Calculated results with some random noise added

Crystal, Symmetry, System, Functional, Remark, Result
HfO2, P21/c, "He migration by the interstitial mechanism, monoclinic, charge 0", approximate DFT-HSE06, -, migration barrier within the (1 0 0) plane 1.52 eV
rhombohedral lanthanum aluminate, -, "interstitial Sb diffusion, 3+ charge state", approximate DFT-r2SCAN, -, ΔEm for 3D migration 1.58 eV
α-germanium, -, complex of the Li interstitial and a substitutional Al dopant, approximate DFT-HSE06, -, association energy for neutral pair from neutral constituents (> 0 is attractive) 1.07 eV
c-boron nitride, -, complex of N-site C and N-site C, approximate DFT-HSE06, -, association energy for neutral pair from neutral constituents (> 0 is attractive) 1.4 eV
β-Ga2O3, C2/m, vacancy of O next to interstitial H, approximate DFT-HSE06, the atom fills the vacancy, charge-state transition level (3+/1+) referenced to the VBM 1.87 eV
3C-SiC, F-43m, B on Si's site next to a vacancy of Si, approximate DFT-HSE06, B_Si–v_Si(0) can rearrange into a lower defect; B_Si–v_Si can rearrange into a lower defect, charge-state transition level (0/1-) referenced to the VBM 1.27 eV
WS2, P63/mmc, "Co migration by the interstitial mechanism, bulk 2H, charge +1, unpaired electrons: 2", approximate DFT-r2SCAN, -, migration barrier within the (0 0 1) plane 1.05 eV
diamond cubic silicon, Fd3̄m, complex of the C interstitial and a substitutional Ge dopant, approximate DFT-HSE06, -, charge-state transition level (0/1-) referenced to the VBM 1.49 eV
θ-alumina, -, "interstitial S diffusion, 2- charge state", approximate DFT-r2SCAN, -, migration barrier Em in the [0 1 0] direction 2.21 eV
quartz-type germanium dioxide, -, complex of O-site F and O-site F, approximate DFT-HSE06, -, association energy for Fermi level at the host's own trapped hole's level (> 0 is attractive) -0.13 eV
monoclinic HZO, Pc, "complex of Hf-site Ti and O-site N, atomically ordered alloy", approximate DFT-HSE06, the host may rearrange around N_O–Ti_Hf(+5), charge-state transition level (5+/3+) referenced to the VBM 0.92 eV
β-silicon nitride, -, complex of antisite Si on the N sublattice and Si-site Ge, approximate DFT-HSE06, Ge_Si–Si_N can rearrange into a lower defect, association energy for Ge_Si (q = 0) + Si_N (q = +2) + h⁺ → (Ge_Si–Si_N) (q = +3) (> 0 is attractive) 2.77 eV
YF3, Pnma, "Cr migration by the interstitial mechanism, orthorhombic, charge 0, unpaired electrons: 4", approximate DFT-HSE06, -, migration barrier Em in the [0 1 0] direction 0.61 eV
zinc blende cadmium telluride, -, "interstitial O diffusion, 2- charge state", approximate DFT-HSE06, "The lowest form's or the saddle's largest moves, in the smaller cell and then in HSE06, add up to over 0.8 Å, so HSE06's value is less sure", ΔEm for 3D migration 1.41 eV
bixbyite indium oxide, -, complex of the F interstitial and In-site Zn, approximate DFT-HSE06, Zn_In–F_i(0) can rearrange into a lower defect; the host may rearrange around Zn_In–F_i(0); Zn_In–F_i can rearrange into a lower defect; F_i can rearrange into a lower defect, association energy for neutral pair from neutral constituents (> 0 is attractive) 0.07 eV
monoclinic IGZO, P2/m, "zinc divacancy, atomically ordered alloy", approximate DFT-HSE06, v_Zn–v_Zn can rearrange into a lower defect; the host may rearrange around v_Zn(+1); a lower state of v_Zn(+1) may be missing, association energy for V_Zn (q = -2) + V_Zn (q = +1) → (V_Zn–V_Zn) (q = -1) (> 0 is attractive) 1.37 eV
wurtzite gallium nitride, -, complex of Ga-site Mn and Ga-site C, approximate DFT-HSE06, -, association energy for Fermi energy at the conduction band edge (> 0 is attractive) 0.86 eV
cubic diamond (carbon), -, complex of a substitutional Si dopant and a substitutional Be dopant, approximate DFT-HSE06, -, association energy for Be_C (q = -1) + Si_C (q = 0) → (Be_C–Si_C) (q = -1) (> 0 is attractive) 0.27 eV
2H-tungsten diselenide, P6₃/mmc, complex of Se-site N and Se-site N, approximate DFT-HSE06, N_Se–N_Se(-1) has its parts in two layers; N_Se–N_Se(-2) has its parts in two layers, charge-state transition level (1-/2-) referenced to the VBM 0.91 eV
zinc-blende InP, F-43m, C on P's site next to S on P's site, approximate DFT-HSE06, -, association energy for C_P (q = -1) + S_P (q = +1) → (C_P–S_P) (q = 0) (> 0 is attractive) 0.69 eV
bromellite (beryllium oxide), -, complex of Be-site Li and Be-site Li, approximate DFT-HSE06, -, association energy for Li_Be (q = 0) + Li_Be (q = 0) → (Li_Be–Li_Be) (q = 0) (> 0 is attractive) 0.56 eV
quartz (silica), P3₂21, complex of the Na interstitial and Si-site Al, approximate DFT-HSE06, the host may rearrange around Al_Si–Na_i(-2); some electrons of Al_Si–Na_i(-2) may be the host's own, charge-state transition level (0/2-) referenced to the VBM 7.13 eV
InGaAs2, P-4m2, "Sn migration by the interstitial mechanism, ordered zinc-blende, charge +2", approximate DFT-HSE06, "In r2SCAN a form with the displaced host atom further from the guest, or the host further rearranged, lies up to 0.1 eV below the lowest compact form", migration barrier within the (0 0 1) plane 0.94 eV
monoclinic zirconia, P2₁/c, complex of Zr-site Y and Zr-site Ca, approximate DFT-HSE06, the host may rearrange around Ca_Zr–Y_Zr(0); the host may rearrange around Ca_Zr(0), association energy for Ca_Zr (q = 0) + Y_Zr (q = 0) → (Ca_Zr–Y_Zr) (q = 0) (> 0 is attractive) 0.74 eV
zinc-blende GaAs, F-43m, Mg on Ga's site next to Se on As's site, approximate DFT-HSE06, -, association energy for Fermi energy at mid-gap (> 0 is attractive) 0.89 eV
zircon-type hafnium silicate, -, "interstitial Ge diffusion, neutral charge state", approximate DFT-r2SCAN, "The lowest form's or the saddle's largest moves, in the smaller cell and then in HSE06, add up to over 0.8 Å, so HSE06's value is less sure", migration barrier Em in the [0 0 1] direction 0.05 eV
cubic scandium oxide, -, complex of a vacancy on the Sc sublattice and Sc-site Zr, approximate DFT-HSE06, at or just beyond a band edge in HSE06, charge-state transition level (2-/4-) under the CBM 0.04 eV
cubic magnesium oxide, Fm3̄m, complex of O-site N and Mg-site Li, approximate DFT-HSE06, -, association energy for Li_Mg (q = -1) + N_O (q = 0) → (Li_Mg–N_O) (q = -1) (> 0 is attractive) 0.44 eV
rutile tin dioxide, -, Sn-site Ca, approximate DFT-HSE06, -, charge-state transition level (1-/2-) referenced to the VBM 1.24 eV
cubic calcium fluoride, -, complex of Ca-site Y and Ca-site Y, approximate DFT-HSE06, the host may rearrange around Y_Ca–Y_Ca(0); the host may rearrange around Y_Ca–Y_Ca(-1), charge-state transition level (0/1-) referenced to the VBM 8.61 eV
zincite (zinc oxide), -, complex of Zn-site In and Zn-site Cu, approximate DFT-HSE06, -, charge-state transition level (1+/0) under the CBM 0.55 eV
rutile titanium dioxide, -, "vacancy-mediated Hf diffusion on the Ti sublattice, 4- charge state", approximate DFT-r2SCAN, -, migration barrier Em in the [0 0 1] direction 2.03 eV